monoclinic Mn₈Sr₇Cs₇Ge₃Br₄₃ (C2/c)
functional: ML-r2SCAN+U+rVV10
formation energy: -1.72 eV/atom

AgGa5S8 (P-42m)
functional: ML-r²SCAN
mean lattice thermal conductivity with one isotope of each element at 300 K by the Boltzmann equation in r2SCAN: 3.9 W/(m K)

ZrCr₂ contact to In₂AsP (110)
functional: ML-r²SCAN
interface energy: -0.28 J/m²

crystalline Be/amorphous HfSiO₄
functional: ML-r²SCAN
remark: a learned potential made the glass; this method failed a lab check
effective work function: 4.34 eV

In0.75Ga0.25As0.8125Sb0.1875/Al0.5625Ga0.4375As0.3125Sb0.6875 on GaSb(001)
functional: ML-HSE06 with spin–orbit coupling
remark: this method failed a lab check
hole barrier from the first layer into the second: -0.08 eV

monoclinic AuGaBiTe₃ (P2₁/m)
functional: ML-HSE
predicted band gap: 0.00 eV

TiRu (110) (Pm3̄m)/Sr₂PdO₃ (001) (Immm) interface
functional: ML-r2SCAN+rVV10 with HSE06 band edges
remark: this method failed a lab check
electron barrier: 0.50 eV

triclinic C₃₀H₃₈N₆O₂ (P1̄), (11̄0) slab
functional: ML-r2SCAN+rVV10
ionization energy: 4.98 eV

Co (0001) bonded to TiO₂ (110) (brookite type)
functional: ML-r2SCAN+rVV10 with HSE06 band edges
electron barrier: 0.44 eV

Ba6Au5Sn (Immm)
functional: ML-GGA-PBEsol
phonon-limited resistivity at 300 K: 78 μΩ cm

NaSbO₃/BiInO₃ heterostructure, (001) orientation, at the in-plane lattice constant of BaSnO₃
functional: an ML model of a dielectric-dependent hybrid with spin–orbit coupling
remark: this method failed a lab check
hole barrier from the first layer into the second: -1.00 eV

monoclinic AlPdO₃H₃Cl (P2₁/m), (001) slab, from the bulk band edges
functional: ML-HSE
ionization energy: 7.07 eV

cubic ReSbO₆ (Fm3̄m), (331) slab
functional: ML-r2SCAN+U+rVV10
ionization energy: 8.04 eV

tetragonal PtMg₂O₄ (I4̄2d)
functional: ML-r²SCAN
electronic permittivity by r2SCAN: 4.54

Mn2Cu4SnPbS8 (P21)
functional: ML-r2SCAN+rVV10
remark: without LO-TO splitting
highest zone-center phonon frequency: 360 cm-1

amorphous Ti73Hf23Al4 oxide
functional: ML-r2SCAN+rVV10
remark: a learned potential made the glass
Young's modulus: 131 GPa